formula  symmetry  case  functional  remark  result
(001)-oriented BiCdSiS4 surface  P-42m, No. 111  -  ML-r²SCAN  -  surface energy 0.17 J/m2
(Al2O3)0.81(Sc2O3)0.19 glass  -  -  ML-r²SCAN  a learned potential made the glass  static dielectric constant 10.4
Zr12MnSi3  Pmmm, No. 47  -  ML-r²SCAN  -  predicted band gap 0.00 eV
Ni2ZnGeS4  I-4, No. 82  Ni interstitial migration, ion charge: 1, path: the easiest  ML-r2SCAN on a learned potential's paths  -  migration barrier 0.39 eV
P4mm BaTiO3(110)/I41/a CaMoO4(001), fit 2  -  -  ML-r2SCAN+rVV10  this method failed a lab check  work of separation 1.11 J/m²
Ga dissolved in Rh at 800 K  -  -  ML-r²SCAN  -  free energy of segregation to grain boundaries -0.32 eV
GaSb0.8125As0.1875/In0.4375Al0.5625As0.375P0.625 heterojunction, coherently strained to (001)-oriented GaAs  -  -  ML-HSE06 + SOC  this method failed a lab check  hole barrier from the first layer into the second 1.50 eV
(001)-oriented Rb3TlTh2Se6 surface  C2/m, No. 12  from the bulk band edges  ML-r2SCAN+rVV10  -  ionization energy 2.86 eV
NP2  P1  -  ML-r2SCAN+rVV10  -  predicted band gap 0.70 eV
La6HfCo3Sb9P2  Pmmn  -  ML-r2SCAN+rVV10  -  plasma frequency 2.95 eV
SrH2  Pnma  (001) surface, from the bulk band edges  ML-r2SCAN+rVV10  -  ionization energy 4.59 eV
Si2RhCa6  C2/m, No. 12  -  ML-r2SCAN+rVV10  -  plasma frequency 2.08 eV
barium hexafluorostannate  R-3, No. 148  Al_Sn defect, in the growth that favours it most  ML-r2SCAN with HSE06 band edges  further charges may be stable  formation energy with Fermi level in mid gap -0.11 eV
Cmcm LaRh(010) contact to Pnma NdBO3(011)  -  -  ML-r2SCAN+rVV10 with HSE06 band edges  this method failed a lab check; 4f levels left out  electron barrier 1.80 eV
Ca3Ga2P4  C2/c, No. 15  Ga_Ca defect  ML-DD-RSH-CAM  further charges may be stable  transition level above valence band (0/-1) 0.70 eV
RhTe on c-BN(110)  -  -  ML-r2SCAN with HSE06 band edges  this method failed a lab check  electron barrier 2.98 eV
amorphous Sb25Ge6Se65S4  -  -  ML-r2SCAN+rVV10  a learned potential made the glass  formation energy -0.13 eV/atom
Ag2CdZn3Ga2S8  P1, No. 1  Ir_Zn defect  ML-r2SCAN with HSE06 band edges  further charges may be stable  transition level above valence band (0/-1) 1.96 eV
bilayer GeP2S6  -  -  ML-r2SCAN+rVV10  this method failed a lab check  work of separation 0.259 J/m²
Zr3P2Cl2  P-3m1, No. 164  -  ML-PBEsol  -  formation energy -1.62 eV/atom
(010)-oriented Sr2Cr3NO10 surface  P-1, No. 2  -  ML-r2SCAN+U  -  ionization energy 6.10 eV
La2Zn2O2Te2Se  I-4m2, No. 119  S_Se defect  an ML model of the study of a defect (r2SCAN, against HSE06's band edges)  further charges may be stable  defect's formation energy in mid-gap, under the growth that favours it 0.05 eV
barium hexafluorosilicate  Fm-3m, No. 225  -  ML-r2SCAN+rVV10  -  formation energy -3.77 eV/atom
(11-1)-oriented Cu2BaSnTe2Se2 surface  Pmm2, No. 25  -  ML-r2SCAN+rVV10  -  ionization energy 4.72 eV
amorphous B0.8Mg0.2O1.2N0.13/GaP stack  -  -  ML-r2SCAN with hybrid band edges  a learned potential made the glass; this method failed a lab check  electron barrier 3.18 eV
AlSnAsO4  P-1, No. 2  -  ML-HSE06  -  formation energy -1.91 eV/atom
CsFe2Br8  C2/m, No. 12  -  ML-r2SCAN+U+rVV10  -  plasma frequency 1.03 eV
Zr2Al3  Fdd2, No. 43  -  ML-r²SCAN  -  phonon-limited resistivity at 300 K 36.3 μΩ cm
Ra2Mg6Al6InOsO21  P1, No. 1  -  ML-HSE06  -  electronic permittivity 3.35
single-layer antimonene contacted by Sn(101)  -  -  ML-r2SCAN+rVV10  -  unrelaxed work of separation 0.44 J/m²
I4/mmm MoSi2(001) on C2/c SrAl4O7(100)  -  -  ML-r2SCAN+rVV10  this method failed a lab check  work of separation 0.92 J/m²
RaSrCaSeO6  F-43m, No. 216  -  ML-r²SCAN  -  static dielectric constant 19.8